Task: estimate the ML-r²SCAN result for TaZn2Y2N5(001) (space group C2, No. 5).
Answer: ionization potential 4.4 eV

Task: estimate the ML-r²SCAN result for GaMgYO4(100) (space group Pnma, No. 62).
Answer: ionization potential 5.5 eV

Task: estimate the ML-r²SCAN result for the (112) surface of NaTh2AgAs2O2 (space group P-4m2).
Answer: ionization potential 3.6 eV

Q: What does ML-r²SCAN give for GaLaCdO4(110) (space group Imma, No. 74)?
A: The ionization potential is 5.1 eV.

Q: What does ML-r²SCAN give for the (101) surface of LaAsTe (space group Pnma)?
A: The ionization potential is 4.1 eV.

Q: What does ML-r²SCAN give for CrSmGeO5(201) (space group Pbam, No. 55) (remark: 4f levels left out)?
A: The ionization potential is 4.9 eV.

Task: estimate the ML-r²SCAN result for Au2Sc4O9(001) (space group P-421c, No. 114).
Answer: ionization potential 6.2 eV

Q: What does ML-r²SCAN give for InZnCsO3(11-20) (space group R3m, No. 160)?
A: The ionization potential is 4.4 eV.

Task: estimate the ML-r2SCAN+rVV10 result for ZnS(100) (space group F-43m, No. 216).
Answer: ionization potential 5.9 eV

Q: What does ML-r2SCAN+rVV10 give for As6TeO12(0001) (space group R-3, No. 148)?
A: The ionization potential is 6.1 eV.

Q: What does ML-r2SCAN+rVV10 give for the (112) surface of Tl2Rh2US6 (space group C2/m)?
A: The ionization potential is 4.7 eV.

Q: What does ML-r2SCAN+rVV10 give for Ge2Si5As5(001) (space group P2/m, No. 10)?
A: The ionization potential is 5.4 eV.

Q: What does ML-r²SCAN give for Al3RbSe5(100) (space group P212121, No. 19)?
A: The ionization potential is 5.0 eV.

Task: estimate the ML-r²SCAN result for the (001) surface of Ca4YAsS4 (space group I4/mmm).
Answer: ionization potential 3.6 eV

Q: What does ML-r²SCAN give for GeN(0001) (space group P63/mmc, No. 194)?
A: The ionization potential is 5.8 eV.

Q: What does ML-r²SCAN give for Mo8Fe2O15(20-1) (space group C2/c, No. 15)?
A: The ionization potential is 3.9 eV.

Task: estimate the ML-r2SCAN+rVV10 result for the (10-1) surface of YSeS (space group P-1).
Answer: ionization potential 5.6 eV

Task: estimate the ML-r²SCAN result for BiZn2O2N(10-10) (space group P63mc, No. 186).
Answer: ionization potential 5.0 eV

Q: What does ML-r²SCAN give for Sn2Sc2O7(100) (space group Fd-3m, No. 227)?
A: The ionization potential is 6.0 eV.

Task: estimate the ML-r²SCAN result for alpha-NbO5P(101).
Answer: ionization potential 8.7 eV

Task: estimate the ML-r²SCAN result for HoNaS2(10-14) (space group R-3m, No. 166) (remark: 4f levels left out).
Answer: ionization potential 5.4 eV

Task: estimate the ML-r²SCAN result for the (100) surface of Gd2IrO6 (space group P212121).
Answer: ionization potential 5.2 eV

Q: What does ML-r²SCAN give for Zn26GeS27(110) (space group F-43m, No. 216)?
A: The ionization potential is 5.6 eV.

Task: estimate the ML-r2SCAN+rVV10 result for InCdPSe(11-20) (space group R3m, No. 160).
Answer: ionization potential 5.7 eV